Rough figures, taken from calculations and perturbed at random

monoclinic HfO2, substitutional Y on the Hf site and the Sc_Hf substitutional defect side by side by approximate HSE06 (remark: the host may rearrange around Sc_Hf–Y_Hf(+1)) => +1/0 charge-state transition energy above the VBM 0.41 eV
HfZrO4 (space group Pc), complex of Sr at a site normally held by Hf and interstitial H at nearest-neighbour separation, an ordered alloy by approximate HSE06 (remark: the host may rearrange around Sr_Hf–H_i(+2); the host may rearrange around Sr_Hf–H_i(+1)) => transition level above valence band (+2/+1) 0.86 eV
α-Al2O3 (space group R-3c), substitutional carbon on the aluminum sublattice by approximate HSE06 => E(+3/+2) − E_VBM 0.45 eV
monoclinic ZrO2, F in place of one O atom paired with a F atom occupying an O site by approximate HSE06 => +2/+1 ionization level above the VBM 4.96 eV